{"formula": "YPdP4", "sg": "P2/m", "xc": "ML-r²SCAN", "shear modulus μ [GPa]": 48.9}
{"formula": "VNbS₄", "sg": "No. 38", "xc": "ML-r2SCAN+rVV10", "shear modulus μ [GPa]": 28.2}